ScMg$_4$Ca$_6$LiS$_{12}$ in #5
functional: ML-r2SCAN+rVV10
E$_{form}$: -2.12 eV atom⁻¹